Learned estimates of DFT results for real and hypothetical materials

When Ni₉LaCa₂ (R-3m, No. 166) is calculated with ML-r2SCAN, the modulus of rigidity (G) is 52 GPa.
We ran ML-r2SCAN on Ga₇PdBa₂ (P4mm, No. 99) and found that its modulus of rigidity (G) is 30.2 GPa.
When Mg₂LaAsN₄ (P3₁21, No. 152) is calculated with ML-r2SCAN, the modulus of rigidity (G) is 74 GPa.
When orthorhombic calcium metastannate is calculated with ML-r2SCAN, the modulus of rigidity (G) is 90 GPa.
We ran ML-r2SCAN on Cu11As (C2/c) and found that its modulus of rigidity (G) is 44.6 GPa.
When RuLa₃Sr (Pm-3m, No. 221) is calculated with ML-r2SCAN, the modulus of rigidity (G) is 16.3 GPa.
When Ta₆SiRu₅ (Cmmm, No. 65) is calculated with ML-r2SCAN, the modulus of rigidity (G) is 74 GPa.
When In₅S₈ (F-43m, No. 216) is calculated with ML-r²SCAN+rVV10, the modulus of rigidity (G) is 12.1 GPa.
When AuAg₃LaSr₂ (P4/mbm, No. 127) is calculated with ML-r2SCAN, the modulus of rigidity (G) is 16.1 GPa.
We ran ML-r²SCAN+U on Ni3(PO4)2·8H2O (C2/m) and found that its modulus of rigidity (G) is 32.2 GPa.
We ran ML-r2SCAN on MgGdGeSe₄ (Pbam, No. 55) and found that its modulus of rigidity (G) is 25.0 GPa.
We ran ML-r2SCAN on ScZr5Be2P10 (C2/m) and found that its modulus of rigidity (G) is 76 GPa.
When K6RbTi2Mo3O16 (P-1) is calculated with ML-r²SCAN+U, the modulus of rigidity (G) is 16.7 GPa.
When GaSc₃ (Pm-3m, No. 221) is calculated with ML-r2SCAN, the modulus of rigidity (G) is 46.8 GPa.
We ran ML-r2SCAN on PdAu₂YSc₄ (R-3m, No. 166) and found that its modulus of rigidity (G) is 32.1 GPa.
When Ir₂Ag₃FeAl₂MnZr₅ (P-4m2, No. 115) is calculated with ML-r2SCAN, the modulus of rigidity (G) is 50 GPa.